Predictions of a model fitted to DFT for possibly hypothetical materials.

formula; space group; system; method; remark; result
SbVO4; C222, orthorhombic; (111)-oriented surface, from the bulk band edges; ML-HSE06; -; ionization energy 6.96 eV
Zn6Au5Ru; Cmmm, orthorhombic; (110)-oriented surface; ML-PBEsol; -; surface energy 1.19 J/m2
ScB2(10-11) on top of zircon-type CeSiO4(110); -; -; ML-r2SCAN+rVV10 with HSE06 band edges; this method failed a lab check; electron barrier 0.58 eV
VAsO4; I4_1/a, tetragonal; -; ML-r2SCAN; -; energy of formation -1.84 eV/atom
BP; P6_3mc, hexagonal; temperature: 300 K; ML-r2SCAN; -; isotopically pure lattice thermal conductivity 323 W/(m K)
amorphous gallium indium tungsten silicon oxide (In/(Ga+In+W+Si) = 0.21, W/(Ga+In+W+Si) = 0.13, Si/(Ga+In+W+Si) = 0.07); -; -; ML-r2SCAN+rVV10; a learned potential made the glass; Young's modulus 90 GPa
ZnC4N2H14Br4; P2_1/c, monoclinic; -; ML-HSE06; -; predicted band gap 4.57 eV
ZnIn4P4S; R3m; O on P's site; an ML model of the study of a defect (r2SCAN+rVV10, against HSE06's band edges); further charges may be stable; defect's formation energy in mid-gap, under the growth that favours it 1.24 eV
Na3SeS2; P321, trigonal; -; ML-HSE06; -; predicted band gap 1.83 eV
single-layer phosphorene in contact with Ir(110); -; -; ML-r2SCAN+rVV10; -; unrelaxed work of separation 5.05 J/m²
SrAl4Ga4S12; P21/c; Al vacancy, in the growth that favours it most; ML-r2SCAN with HSE06 band edges; further charges may be stable; formation energy with Fermi level in mid gap 1.62 eV
Sn3Al2Ir3Fe3Mo5Li2; C2, monoclinic; -; ML-r2SCAN; -; bulk modulus 186 GPa